Machine-learned estimates follow: all values approximate what the named method would give, and none is a calculation or measurement. Some random noise has been added.

The surrogate r2SCAN functional places the segregation energy for the Te_Si substitutional defect at the interface of Ru (hcp) on SiGe(110) (remark: an idealized interface) at -2.7 eV.
As for an extra vanadium atom between lattice sites sitting between the amorphous TiO2 film and the Si(001) surface (remark: an idealized interface; a learned potential made the glass), the energy of segregation (dopant at the optimal interface site minus dopant in the semiconductor) with surrogate r2SCAN comes out at 0.1 eV.
Surrogate r2SCAN puts the segregation energy (minimum dopant energy over interface sites minus its energy within the semiconductor) for the Ti_i defect at the plane of contact between VPt2 and Si(110) (remark: an idealized interface) at -2.9 eV.
Going by surrogate HSE06, the binding energy (cost of moving the two defects far apart, all species neutral) for the 1NN complex of S occupying one Si site with Nb substituting for Si in SiGe, ordered as zinc blende (the real alloy is random) should be 0.67 eV.
What does surrogate HSE06 give for the pairwise binding energy of a defect pair in cuprite Cu2O with the Cu vacancy next to an empty Cu lattice site (remark: all defects neutral)? 0.8 eV.
Surrogate r2SCAN segregation energy per dopant atom for substitutional P at the SiGe(001) face beneath a layer of Sn (white tin) (remark: an idealized interface): -0.7 eV.
The surrogate r2SCAN+rVV10 impurity-modified work of separation for TiAl(101) in contact with TiSi-ended Mn5Si3-type Ti5Si3(0001) across an interface containing 9.4 C atoms per square nanometre (remark: this method has passed no lab check, and failed one on pairs that react) is about 3.3 J/m2.
Surrogate HSE06 | one Pd atom in place of a host Hf atom in the first coordination shell of an extra N atom between lattice sites in HfO2 (Pca21) | neutral-state binding energy | 2.35 eV
For the energy of segregation (dopant at the optimal interface site minus dopant in the semiconductor) of the TiSi2 (C54)/Ge(110) interface with a single W interstitial (remark: an idealized interface), surrogate r2SCAN yields -3.6 eV.
Going by surrogate HSE06, the defect-defect binding energy for zinc-blende BAs with an interstitial H atom sitting right next to an interstitial Zn atom (remark: all defects neutral) should be 1.5 eV.
Checked the surrogate r2SCAN relaxed separation energy per unit area for Ir(111) on rock salt-type VN(001) with F impurities at 1.2e15 cm⁻² where the two meet (remark: not checked against measurements) and got about 0.39 J/m².
For an overlayer of Tl(0001) on MnP-type PtSi(011) with H at an areal density of 10.3 nm^-2 at the buried interface (remark: this method has passed no lab check, and failed one on pairs that react), the surrogate r2SCAN+rVV10 relaxed adhesion energy (work per area to split the interface, minimized over which surface keeps the impurity) is 0.83 J/m².
If you need the defect binding energy (pair and separate parts all uncharged, positive means bound) for one B atom in place of a host Si atom with the Pd-on-Si substitution as its nearest neighbour in SiGe (F-43m), surrogate HSE06 gives 0.2 eV.
